Machine-learning estimates, not calculations

* V3B2 (201)/NiFe2O4 (100) [spinel (110)] interface: ML-estimated r2SCAN+rVV10 (remark: this method failed a lab check: work of separation) work of separation 3.13 J/m²
* CoSi2 (111)/Ti6Ge5 (011) interface: ML-estimated r2SCAN+rVV10 work of separation 3.42 J/m²
* F-43m GaAs(111)B on R-3m KDyS2(0001): ML-estimated r2SCAN+rVV10 work of separation 0.64 J/m²
* Ti2AlC (0001)/HoHg (110) interface: ML-estimated r2SCAN+rVV10 work of separation 3.02 J/m²
* Pm-3m LuPd(100) on Fm-3m RbCl(100): ML-estimated r2SCAN+rVV10 (remark: this method failed a lab check: work of separation) work of separation 0.36 J/m²
* PdGe (111)/SnSe2 (0001) interface: ML-estimated r2SCAN+rVV10 (remark: this method failed a lab check: work of separation) work of separation 0.96 J/m²
* In (110)/Pt3Te4 (0001) interface: ML-estimated r2SCAN+rVV10 work of separation 0.7 J/m²
* GaP (100)/YScO3 (100) interface: ML-estimated r2SCAN+rVV10 work of separation 1.13 J/m²
* Pnnm RuSb2(110) on P42/mnm MgF2(110): ML-estimated r2SCAN+rVV10 work of separation 0.35 J/m²
* Pnma AlO2H(100) on P21/c ZrO2(110): ML-estimated r2SCAN+rVV10 work of separation 1.03 J/m²
* body-centered cubic W (110)/ScSi (010) interface: ML-estimated r2SCAN+rVV10 work of separation 3.49 J/m²
* InGaP2 (112) [zincblende (110)]/Cu2GeSe3 (010) interface: ML-estimated r2SCAN+rVV10 work of separation 1.52 J/m²
* LaS (100)/TlInTe2 (110) interface: ML-estimated r2SCAN+rVV10 (remark: this method failed a lab check: work of separation) work of separation 1.23 J/m²
* Fm-3m CoSi2(111) on P2/c ZnWO4(110): ML-estimated r2SCAN+rVV10 (remark: this method failed a lab check: work of separation) work of separation 1.61 J/m²
* Ir (111)/ZrMo2 (111) interface: ML-estimated r2SCAN+rVV10 work of separation 6.24 J/m²
* Os(0001) on TiAl-ended Ti3AlN(111) (antiperovskite structure): ML-estimated r2SCAN+rVV10 (remark: this method has passed no lab check, and failed one on pairs that react) work of separation 5.76 J/m²
* YbIn (110)/BAs (110) interface: ML-estimated r2SCAN+rVV10 (remark: this method failed a lab check: work of separation) work of separation 1.76 J/m²
* FeCo (110)/PdTe (10-10) interface: ML-estimated r2SCAN+rVV10 work of separation 2.16 J/m²
* ZnAl2Se4 (100)/HfSe3 (001) interface: ML-estimated r2SCAN+rVV10 work of separation 0.17 J/m²
* litharge-type SnO (001) with a K (110) overlayer: ML-estimated r2SCAN+rVV10 (remark: this method failed a lab check: a work of adhesion's change between two substrates) work of separation 0.32 J/m²
* Pm-3n Mo3Si(110) on Pm-3m PrCd(110): ML-estimated r2SCAN+rVV10 work of separation 3.13 J/m²
* Pbam Ru5Si3(010) on R-3c LaAlO3(01-12): ML-estimated r2SCAN+rVV10 (remark: this method failed a lab check: work of separation) work of separation 1.49 J/m²
* YAg (110)/Cu (110) interface: ML-estimated r2SCAN+rVV10 work of separation 3.16 J/m²
* YSi (001)/Bi3Se4 (0001) interface: ML-estimated r2SCAN+rVV10 work of separation 1.33 J/m²
* P6/mmm NdGa2(10-12) on Cmce LaOS(201): ML-estimated r2SCAN+rVV10 (remark: this method failed a lab check: work of separation) work of separation 1.87 J/m²
* NiGe (001)/TiSi (110) interface: ML-estimated r2SCAN+rVV10 work of separation 2.59 J/m²
* ScPd3 (111)/LaB6 (111) interface: ML-estimated r2SCAN+rVV10 work of separation 3.33 J/m²
* Hf2Ge (211)/ScB2 (10-11) interface: ML-estimated r2SCAN+rVV10 work of separation 3.14 J/m²
* P-3m1 SrMg2As2(0001) on Pnma Sb2S3(100): ML-estimated r2SCAN+rVV10 work of separation 0.42 J/m²
* Pb(001) on Ga-ended Ti2GaC(0001) (211 MAX structure): ML-estimated r2SCAN+rVV10 (remark: this method has passed no lab check, and failed one on pairs that react) work of separation 1.24 J/m²
* Ru (0001)/BeS (110) interface: ML-estimated r2SCAN+rVV10 (remark: this method failed a lab check: work of separation) work of separation 1.78 J/m²
* Pm (0001)/YZn (110) interface: ML-estimated r2SCAN+rVV10 work of separation 2.14 J/m²